Wherever a method is named below, the value is a machine-learned estimate of what it would give, not a calculation or measurement. Some random noise has been added.

The ML-HSE06 complex binding energy (sum of the two neutral formation energies minus that of the neutral pair) for the nearest-neighbour pair of an extra Pt atom between lattice sites and the S_O substitutional defect in Cu2O (Pn-3m) is about 0.65 eV.
Turning to Ag(001) bonded to TeO2(101) (paratellurite structure) with 0.30 ML of Mg in between (remark: not checked against measurements), the ML-r2SCAN interfacial work of separation (both surfaces relaxed, impurity retained by the one that binds it more strongly) amounts to 0.5 J/m2.
We consider SiGe, ordered as zinc blende (the real alloy is random) with one Na atom in place of a host Si atom sitting right next to one Ba atom in place of a host Si atom, for which the ML-HSE06 pair binding strength (energy by which the neutral pair lies below its separate neutral constituents) is about 1.7 eV.
The predicted binding energy (cost of moving the two defects far apart, all species neutral) for the nearest-neighbour configuration of Sr at a site normally held by Si and the Zr monovacancy in ZrSiO4 (I41/amd), using ML-HSE06, is 3.91 eV.
With exchange and correlation described by ML-HSE06, the neutral complex binding energy for silicon containing an extra Cl atom between lattice sites and interstitial Ta as nearest neighbours is 0.59 eV.
Density functional theory with ML-r2SCAN+rVV10 puts the relaxed separation work (lower of the values for leaving the impurity on the film or on the substrate) for an interface holding H at 7.1 atoms per nm² between Sn(100) and rock salt-type HfN(001) (remark: this method has passed no lab check, and failed one on pairs that react) at 1.52 J/m2.
Here the dopant segregation energy (positive if the dopant prefers the semiconductor interior to every interface site) for the Zn/Si(110) interface with interstitial Cl (remark: an idealized interface) is given by ML-r2SCAN as -2.1 eV.
Going by ML-r2SCAN, the interface segregation energy (referenced to the dopant inside the semiconductor, negative if the best interface site attracts it) for the Re/SiGe(001) heterointerface hosting Sc at an interstitial site (remark: an idealized interface) should be about -2.65 eV.
Method: ML-HSE06; property: interstitial detachment energy (cost of moving the added interstitial far from the cluster, all species neutral); structure: a cluster of one Sb substituted next to a vacancy in germanium after capturing an interstitial Li atom; value: 1.34 eV.
For an interstitial Nb atom and a single Cl atom replacing O side by side in Y2O3, the binding energy (drop in energy from two distant neutral defects to one neutral pair) at the ML-HSE06 level of theory is 0.0 eV.
We consider Rh(001) on spinel-type ZnGa2O4(001) with H at an areal density of 2.9 nm^-2 where the two meet (remark: this method failed a lab check: a work of adhesion's change between two substrates), for which the ML-r2SCAN+rVV10 relaxed separation work (lower of the values for leaving the impurity on the film or on the substrate) is about 1.3 J/m².
Based on ML-HSE06, the neutral-pair binding energy (positive when the pair is more stable than its separate neutral parts) for Re substituting for Ge and a single Si atom replacing Ge side by side in germanium is estimated at 0.25 eV.
System: the nearest-neighbour pair of an interstitial Ti atom and Mn on a host lattice site in Si (Fd-3m); functional: ML-HSE06; neutral complex binding energy: 2.55 eV.
Entry for substitutional P on the Se site as a nearest neighbour of Sb occupying one Se site in zinc-blende ZnSe: ML-HSE06 binding energy (neutral pair relative to its separate neutral parts, positive if bound) = 0.9 eV.
